Predictions of a model fitted to DFT for known or invented materials

| compound | space group | functional | result |
|---|---|---|---|
| CuGa3P2S2 | P-4m2, tetragonal | an ML model of an independent-particle absorption spectrum (r2SCAN, shifted to HSE06's gap) | 589 nm refractive index 3.07 |
| tungsten dichloride dioxide (WO2Cl2) | Cc, monoclinic | ML-r2SCAN+rVV10 shifted to the HSE06 gap | direct optical absorption onset E_onset at 10 μm⁻¹ 3.61 eV |
| Ca2AlTiGe2O9F | P1, triclinic | ML-r2SCAN | ionic dielectric constant 10.9 |
| strontium peroxide (SrO2) | C2/c, monoclinic | ML-r2SCAN | density ρ 4.53 g/cm³ |